This document contains no calculations or measurements, only machine-learned estimates of what each named method would give. Some random noise has been added.

In ML-estimated r²SCAN, the segregation energy (minimum dopant energy over interface sites minus its energy within the semiconductor) associated with an extra Co atom between lattice sites at the Si(110) face beneath a layer of NiGe (remark: an idealized interface) is -1.80 eV.
This section concerns the Ho0.7Si0.3O1.41N0.16/Ge(001) heterointerface hosting Se on a host lattice site (remark: an idealized interface; a learned potential made the glass), whose segregation energy per dopant atom in ML-estimated r²SCAN is -1.1 eV.
In ML-estimated r²SCAN, the segregation energy per dopant atom associated with an interstitial Cr atom located at the Ge(111)/Hf5Si3 (Mn5Si3 type) boundary (remark: an idealized interface) is -2.95 eV.
Turning to the Zn_Si substitutional defect placed at the TiO2-on-Si(001) interface (remark: an idealized interface; a learned potential made the glass), the ML-estimated r²SCAN minimum segregation energy (interface minus semiconductor interior, at the most favourable site) amounts to -0.8 eV.
At the ML-estimated r²SCAN level, the interface segregation energy for the Ag_i defect at the boundary between Ge(110) and a film of Sc (remark: an idealized interface) is -2.4 eV.
